Machine-learning estimates, not calculations

Task: estimate the ML-predicted HSE06 hybrid DFT result for a pair made of a gallium substitutional on silicon and a bromine substitutional on oxygen in zircon (ZrSiO4).
Answer: binding energy of the complex (Br(O)^{•} + Ga(Si)^{×} ⇌ (Br(O)–Ga(Si))^{•}, positive means attraction) 1.03 eV

Task: estimate the ML-predicted HSE06 hybrid DFT result for Sb on Ge's site next to interstitial N in diamond-cubic Ge in Fd-3m.
Answer: binding energy of the complex (Sb(Ge)^{•} + N(i)^{×} ⇌ (Sb(Ge)–N(i))^{•}, positive means attraction) 0.21 eV

Task: estimate the ML-estimated HSE06 hybrid DFT result for Ag on Si's site next to S on Si's site in diamond cubic Si in Fd-3m.
Answer: binding energy of the complex (Fermi energy at the conduction band edge, positive means attraction) 2.25 eV

Task: estimate the surrogate HSE06 hybrid DFT result for a pair made of an interstitial manganese atom and a substitutional aluminum dopant in diamond (C).
Answer: binding energy of the complex (Fermi energy at the valence band edge, positive means attraction) 2.37 eV

Task: estimate the ML-HSE06 hybrid DFT result for a pair made of an interstitial hydrogen atom and a phosphorus substitutional on oxygen in cuprite Cu2O.
Answer: binding energy of the complex (neutral defects, positive means attraction) 1.44 eV

Q: What does surrogate HSE06 hybrid DFT give for a pair made of an interstitial chromium atom and a chlorine substitutional on oxygen in c-In2O3?
A: The binding energy of the complex (Cl(O)^{•} + Cr(i)^{•••} ⇌ (Cl(O)–Cr(i))^{••••}, positive means attraction) is -1.24 eV.

Q: What does ML-HSE06 hybrid DFT give for a pair made of a sodium substitutional on aluminum and a carbon substitutional on aluminum in α-Al2O3 in R-3c?
A: The binding energy of the complex (neutral defects, positive means attraction) is 5.31 eV.

Task: estimate the ML-HSE06 hybrid DFT result for a pair made of a phosphorus substitutional on tin and a barium substitutional on tin in rutile SnO2.
Answer: binding energy of the complex (Ba(Sn)′ + P(Sn)^{•} ⇌ (Ba(Sn)–P(Sn))^{×}, positive means attraction) 1.53 eV

Task: estimate the surrogate HSE06 hybrid DFT result for O on As's site next to O on As's site in zinc-blende GaAs in F-43m.
Answer: binding energy of the complex (O(As)^{•} + O(As)^{•} ⇌ (O(As)–O(As))^{••}, positive means attraction) 0.16 eV

Task: estimate the estimated HSE06 hybrid DFT result for Li on Zn's site next to interstitial F in wurtzite ZnO in P63mc.
Answer: binding energy of the complex (Fermi energy at mid-gap, positive means attraction) 0.02 eV

Task: estimate the ML-estimated HSE06 hybrid DFT result for a pair made of an interstitial chlorine atom and a tantalum substitutional on aluminum in AlN.
Answer: binding energy of the complex (Ta(Al)^{••} + Cl(i)^{×} ⇌ (Ta(Al)–Cl(i))^{••}, positive means attraction) 0.59 eV

Q: What does surrogate HSE06 hybrid DFT give for a pair made of a tin substitutional on silicon and a phosphorus substitutional on silicon in zinc-blende Si0.5Ge0.5 (alloy with ordered site occupancy)?
A: The binding energy of the complex (Fermi energy at the valence band edge, positive means attraction) is 0.03 eV.

Task: estimate the estimated HSE06 hybrid DFT result for a pair made of an interstitial hydrogen atom and an interstitial beryllium atom in ferroelectric orthorhombic HfO2.
Answer: binding energy of the complex (Be(i)′′ + H(i)′ ⇌ (Be(i)–H(i))′′′, positive means attraction) 0.34 eV

Task: estimate the surrogate HSE06 hybrid DFT result for a pair made of a scandium substitutional on silicon and a calcium substitutional on silicon in alpha-quartz SiO2 in P3_221.
Answer: binding energy of the complex (Ca(Si)^{•} + Sc(Si)^{×} ⇌ (Ca(Si)–Sc(Si))^{•}, positive means attraction) 1.86 eV

Task: estimate the surrogate HSE06 hybrid DFT result for a pair made of a tin substitutional on indium and an aluminum substitutional on indium in InGaZnO4 in P2/m (alloy with ordered site occupancy).
Answer: binding energy of the complex (Al(In)^{×} + Sn(In)^{•} ⇌ (Al(In)–Sn(In))^{•}, positive means attraction) -0.05 eV

Task: estimate the ML-estimated HSE06 hybrid DFT result for Be on Zn's site next to P on Zn's site in zinc-blende ZnS in F-43m.
Answer: binding energy of the complex (Be(Zn)^{×} + P(Zn)′ ⇌ (Be(Zn)–P(Zn))′, positive means attraction) 0.25 eV